A machine-learned model estimated all of the following values to approximate the stated functional; they are not calculations or measurements. Some random noise has been added.

[ML-HSE06] The neutral-pair binding energy (positive when the pair is more stable than its separate neutral parts) for interstitial Co immediately neighbouring the Zr-on-Si substitution in SiGe (F-43m) is 1.3 eV.
Going by ML-HSE06, the neutral binding energy (referenced to the two isolated neutral defects, positive if pairing is favoured) for one Ti atom in an interstitial position and Ta at an interstitial site on neighbouring sites in Si (Fd-3m) should be about 0.81 eV.
For a system consisting of the Nb_i defect at the Ge(111) face beneath a layer of Sc (remark: an idealized interface), the ML-r2SCAN dopant segregation energy is about -3.7 eV.
In ML-r2SCAN, the relaxed work of separation (impurity left on the energetically preferred surface) associated with Co(0001) bonded to Li3PO4(110) (lithiophosphate structure) with S impurities at 7.8e14 cm⁻² in between (remark: not checked against measurements) is 0.0 J/m².
ML-HSE06 binding energy (neutral pair relative to its separate neutral parts, positive if bound) for Sn on the Y sublattice and a single Pt interstitial side by side in bixbyite Y2O3: about 1.44 eV.
Note on the Al-on-Si substitution sitting between the WGe2 film and the Si(001) surface (remark: an idealized interface): interface segregation energy (referenced to the dopant inside the semiconductor, negative if the best interface site attracts it) with ML-r2SCAN is -0.9 eV.
This section concerns SiGe (F-43m) containing Be occupying one Si site and Li occupying one Si site as nearest neighbours, whose pair stabilization energy (energy saved by combining two neutral defects into a neutral complex) in ML-HSE06 is 1.1 eV.
According to ML-HSE06, the pairwise binding energy for the 1NN complex of the Mo interstitial with the Mo_i defect in Si (remark: all defects neutral) equals 0.94 eV.
In this work, the neutral complex binding energy for O occupying one P site adjacent to interstitial Ni in GaP at the ML-HSE06 level is 0.57 eV.
Density functional theory with ML-r2SCAN puts the interface segregation energy (referenced to the dopant inside the semiconductor, negative if the best interface site attracts it) for a single Ga atom replacing Si at the buried interface of ScPd3 (relaxed from COD 1523568)-covered Si(001) (remark: an idealized interface) at -0.8 eV.
Using ML-r2SCAN, we find that the segregation energy per atom (most stable interface position minus a position inside the semiconductor) for Ag at an interstitial site located at the SiGe(001)/Ta2Si boundary (remark: an idealized interface) is -2.1 eV.
The ML-r2SCAN+rVV10 prediction for the separation energy per unit area (after relaxation, impurity kept on the side that minimizes the energy) of Nb(110) on MgF2(101) (rutile structure) with S at a coverage of 0.20 ML between them (remark: this method failed a lab check: a work of adhesion's change between two substrates) is 0.5 J/m2.
ML-HSE06 predicts the pairwise binding energy for the first-neighbour pair formed by interstitial Pt and Sr at a site normally held by Hf in HfSiO4 (remark: all defects neutral) to be 6.9 eV.
With ML-HSE06, the pair binding strength (energy by which the neutral pair lies below its separate neutral constituents) for the Bi_P substitutional defect and Bi at a site normally held by Ga in adjacent positions in the zinc-blende GaP lattice is 0.8 eV.
For the nearest-neighbour pair of one H atom in place of a host S atom and the Si_S substitutional defect in monolayer MoS2 (remark: all defects neutral), we find the ML-HSE06 binding energy to be 1.2 eV.
